Estimates for ideal, clean interfaces

Within estimated r2SCAN+rVV10, ZnS(110) [F-43m] with a BaAu2P4(001) [Fddd] overlayer is found to have a work of separation (WoS) of 0.9 J/m2.